Ca4TiN4 in P-1, S replacing N (SN) by ML-HSE06 hybrid DFT (remark: further charges may be stable) → (+/0) thermodynamic transition level above the valence band edge 2.3 eV
InBi/AlN(000-1) Schottky junction by ML-r2SCAN with HSE06 band edges (remark: this method failed a lab check) → n-type Schottky barrier 3.5 eV
melt-quenched amorphous Si0.47B0.44Ba0.09Ox by ML-r2SCAN with HSE06's shift (remark: a learned potential made the glass; this method failed a lab check) → estimated optical band gap (Tauc) 7.1 eV
P6/mmm YSi2(10-10) on Fm-3m Cs2ZrCl6(100) by ML-r2SCAN+rVV10 with HSE06 band edges (remark: this method failed a lab check) → n-type Schottky barrier 1.8 eV
melt-quenched amorphous Ga–Ge–As–S (31 at.% Ga, 24 at.% Ge, 22 at.% As and 23 at.% S) by an ML model of a learned potential → mass density (ρ) 4.4 g/cm3
AlAsSb (31.25% Sb)/In0.25Al0.6875Ga0.0625As0.5625Sb0.4375 interface, coherently strained to (001)-oriented GaAs by ML-HSE06 with spin–orbit coupling (remark: this method failed a lab check) → valence band discontinuity ΔE_v (positive if higher in AlAs0.6875Sb0.3125) -0.4 eV
K0.5Na0.5NbO3/KNb0.25Sb0.75O3 interface, coherently strained to (001)-oriented NdGaO3 by an ML model of a dielectric-dependent hybrid with spin–orbit coupling (remark: this method failed a lab check) → conduction band discontinuity ΔE_c (positive if higher in KNb0.25Sb0.75O3) 0.1 eV
Fm-3m CsF(110) on I-42d AgAlSe2(101) by ML-r2SCAN+rVV10 (remark: this method failed a lab check) → interfacial work of separation 0.6 J m⁻²
melt-quenched amorphous Hf-Al-O-N (cation ratio Hf:Al = 53:47, N/(N+O) = 0.26) by ML-r2SCAN+rVV10 (remark: a learned potential made the glass) → formation energy -2.9 eV per atom
Sr2MnBiO5 in P21/m by ML-HSE06 hybrid DFT → estimated VBM–CBM gap 2.5 eV
Ge3Al4 in P31c, Al-on-Ge antisite defect (AlGe) by ML-r2SCAN with HSE06 band edges (remark: further charges may be stable) → (+/0) thermodynamic transition level above the valence band edge 0.0 eV
melt-quenched amorphous In–Te (67 at.% In and 33 at.% Te) by ML-r2SCAN with HSE06's shift (remark: a learned potential made the glass; this method failed a lab check) → estimated optical band gap (Tauc) 0.5 eV
BeGaAlO4 in R-3, (3-1-21) surface by ML-r2SCAN+rVV10 → specific surface energy 1.7 J m⁻²
lithium metagallate in R-3m by ML-r2SCAN meta-GGA → orientation-averaged linear expansion coefficient α(300 K) 17 10⁻⁶/K
Zr5AgPb4 in P4/mmm by ML-r2SCAN meta-GGA → formation energy per atom -0.2 eV per atom
Cs3GdF6 in I4/m by ML-HSE06 hybrid DFT → estimated VBM–CBM gap 7.7 eV
SrMg2O3 in P-3m1, O interstitial (O_i), growth conditions most conducive to defect formation by ML-r2SCAN with HSE06 band edges (remark: further charges may be stable) → formation energy (E_F = E_g/2) 1.8 eV
Ti10K7N6 in P-6m2 by ML-r2SCAN meta-GGA → formation energy per atom -0.8 eV per atom
K6Ca5Mo11N22 in P3m1 by ML-DFT (PBEsol) → K_0 133 GPa
InSe monolayer on a Ru(10-10) electrode by ML-r2SCAN+rVV10 with HSE06 band edges (remark: this method failed a lab check) → n-type Schottky barrier 1.0 eV
PdGeO4 in C2/m, Cl replacing O (ClO) by ML-r2SCAN+rVV10 with HSE06 band edges (remark: further charges may be stable) → (+/0) thermodynamic transition level above the valence band edge 2.2 eV
LaTe/Si(001) Schottky junction, with Ga segregation by ML-r2SCAN with HSE06 band edges (remark: this method failed a lab check) → n-type Schottky barrier 0.4 eV
amorphous In68Sn21C11 oxide by ML-r2SCAN+rVV10 (remark: a learned potential made the glass) → formation energy -1.8 eV per atom
melt-quenched amorphous Hf0.5Ti0.38Mg0.12Ox by ML-r2SCAN+rVV10 (remark: a learned potential made the glass) → mass density (ρ) 6.9 g/cm3
melt-quenched amorphous Mg–Ta–Se (9 at.% Mg, 6 at.% Ta and 85 at.% Se) by ML-r2SCAN meta-GGA (remark: a learned potential made the glass) → ε(0) 10
NaTl8Bi4O20 in Cmmm by ML-r2SCAN meta-GGA → formation energy per atom -1.0 eV per atom
La5Sb4Cl in Immm, (105) surface by ML-r2SCAN+rVV10 → work function Φ 3.2 eV
Sr2Ac2Nb2Cu2As3 in P63/mmc by ML-r2SCAN meta-GGA → plasma energy 2.1 eV
Sn in I41/amd, dilute Co solute by ML-r2SCAN meta-GGA → ΔH_sol (elemental solute reference) 1.3 eV
PbTi2S6 in Pbcn by ML-r2SCANh → ε_inf 12
Y4Sc4Ga3GeRu in Pmm2, (111) face by ML-r2SCAN meta-GGA → specific surface energy 1.3 J m⁻²
ordered Sn0.5Ge0.5SbSe3 in I41/acd by ML-r2SCAN+rVV10 → isotopically pure average lattice thermal conductivity at 300 K (r2SCAN, BTE) 0.7 W/(m K)